Properties predicted by machine learning for materials that may not exist.

When amorphous AlSiTiO<sub>x</sub> (Al:Si:Ti = 42:42:16) is calculated with ML-r2SCAN+rVV10 (remark: a learned potential made the glass), the Young's modulus E is 93 GPa. When amorphous Sn–Te–Se (23 at.% Sn, 5 at.% Te and 72 at.% Se) is calculated with ML-r2SCAN+rVV10 (remark: a learned potential made the glass), the Young's modulus E is 17.5 GPa. When amorphous Ge–Si (38 at.% Ge and 62 at.% Si) is calculated with ML-r2SCAN+rVV10 (remark: a learned potential made the glass), the Young's modulus E is 96 GPa. We ran ML-r2SCAN+rVV10 on amorphous Si<sub>0.488</sub>B<sub>0.512</sub>:H (16 at.% H, density 2.037 g/cm³) (remark: a learned potential made the glass) and found that its Young's modulus E is 110 GPa. When amorphous strontium tin oxide (Sn/(Sr+Sn) = 0.14) is calculated with ML-r2SCAN+rVV10 (remark: a learned potential made the glass), the Young's modulus E is 58 GPa. We ran ML-r2SCAN+rVV10 on amorphous Zr41Se31S28 (remark: a learned potential made the glass) and found that its Young's modulus E is 71 GPa. We ran ML-r2SCAN+rVV10 on amorphous TaBaAlO<sub>x</sub> (Ta:Ba:Al = 41:31:28) (remark: a learned potential made the glass) and found that its Young's modulus E is 68 GPa. We ran ML-r2SCAN+rVV10 on amorphous Hf69B31 oxynitride with 49% N (remark: a learned potential made the glass) and found that its Young's modulus E is 146 GPa. When amorphous Ge<sub>0.911</sub>N<sub>0.089</sub>:H (10 at.% H, density 2.297 g/cm³) is calculated with ML-r2SCAN+rVV10 (remark: a learned potential made the glass), the Young's modulus E is 93 GPa. We ran ML-r2SCAN+rVV10 on amorphous As–Sb–Te (44 at.% As, 29 at.% Sb and 27 at.% Te) (remark: a learned potential made the glass) and found that its Young's modulus E is 26.6 GPa. We ran ML-r2SCAN+rVV10 on amorphous Hf-Y-O-N (cation ratio Hf:Y = 62:38, N/(N+O) = 0.22) (remark: a learned potential made the glass) and found that its Young's modulus E is 135 GPa. We ran ML-DFT-r2SCAN on amorphous Mg69B31 (remark: a learned potential made the glass; the modulus is about 15% above a fully relaxed glass's) and found that its Young's modulus E is 52.6 GPa. When amorphous B:H (29 at.% H, density 1.476 g/cm³) is calculated with ML-r2SCAN+rVV10 (remark: a learned potential made the glass), the Young's modulus E is 87 GPa. When amorphous (Zr<sub>0.54</sub>Hf<sub>0.46</sub>)O<sub>2</sub> is calculated with ML-r2SCAN+rVV10 (remark: a learned potential made the glass), the Young's modulus E is 144 GPa. We ran ML-r2SCAN+rVV10 on amorphous In82Zr10Ga8 oxide (remark: a learned potential made the glass) and found that its Young's modulus E is 111 GPa. When amorphous SiLaZrTiO<sub>x</sub> (Si:La:Zr:Ti = 67:18:9:6) is calculated with ML-r2SCAN+rVV10 (remark: a learned potential made the glass), the Young's modulus E is 70 GPa. We ran ML-r2SCAN+rVV10 on amorphous Se78Li22 oxide (remark: a learned potential made the glass) and found that its Young's modulus E is 37.6 GPa. When amorphous hafnium barium oxide (Ba/(Hf+Ba) = 0.16) is calculated with ML-r2SCAN+rVV10 (remark: a learned potential made the glass), the Young's modulus E is 116 GPa. When amorphous germanium titanium oxide (Ge<sub>0.6</sub>Ti<sub>0.4</sub>O<sub>2</sub>) is calculated with ML-r2SCAN+rVV10 (remark: a learned potential made the glass), the Young's modulus E is 63 GPa. When amorphous Ag26Sb74 is calculated with ML-r2SCAN+rVV10 (remark: a learned potential made the glass), the Young's modulus E is 38.3 GPa. We ran ML-r2SCAN+rVV10 on amorphous NbGePbO<sub>x</sub> (Nb:Ge:Pb = 50:48:2) (remark: a learned potential made the glass) and found that its Young's modulus E is 54 GPa. When amorphous Hf-Si-O-N (cation ratio Hf:Si = 88:12, N/(N+O) = 0.11) is calculated with ML-r2SCAN+rVV10 (remark: a learned potential made the glass), the Young's modulus E is 146 GPa. When amorphous ZnMgAlO<sub>x</sub> (Zn:Mg:Al = 66:22:12) is calculated with ML-r2SCAN+rVV10 (remark: a learned potential made the glass), the Young's modulus E is 98 GPa. We ran ML-r2SCAN+rVV10 on amorphous Al46Sr45La9 oxide (remark: a learned potential made the glass) and found that its Young's modulus E is 75 GPa. When amorphous TaAlO<sub>x</sub> (Ta:Al = 74:26) is calculated with ML-r2SCAN+rVV10 (remark: a learned potential made the glass), the Young's modulus E is 95 GPa. When amorphous Y-Hf-Zr-O-N (cation ratio Y:Hf:Zr = 55:40:5, N/(N+O) = 0.2) is calculated with ML-r2SCAN+rVV10 (remark: a learned potential made the glass), the Young's modulus E is 125 GPa. We ran ML-DFT-r2SCAN on amorphous Ni71B13N7Si9 (remark: a learned potential made the glass; the modulus is about 15% above a fully relaxed glass's) and found that its Young's modulus E is 131 GPa. We ran ML-r2SCAN+rVV10 on amorphous SiBYZrO<sub>x</sub> (Si:B:Y:Zr = 55:18:17:10) (remark: a learned potential made the glass) and found that its Young's modulus E is 69 GPa. We ran ML-r2SCAN+rVV10 on amorphous Sn/Zn-doped In<sub>2</sub>O<sub>3</sub> (6 cation % Sn and 4 cation % Zn) (remark: a learned potential made the glass) and found that its Young's modulus E is 110 GPa. When amorphous TaZnTiO<sub>x</sub> (Ta:Zn:Ti = 49:38:13) is calculated with ML-r2SCAN+rVV10 (remark: a learned potential made the glass), the Young's modulus E is 95 GPa. We ran ML-DFT-r2SCAN on Co–Ni–B glass (53 at.% Co, 25 at.% Ni and 22 at.% B) (remark: a learned potential made the glass; the modulus is about 15% above a fully relaxed glass's) and found that its Young's modulus E is 166 GPa. When amorphous LuGeO<sub>x</sub> (Lu:Ge = 73:27) is calculated with ML-r2SCAN+rVV10 (remark: a learned potential made the glass), the Young's modulus E is 108 GPa.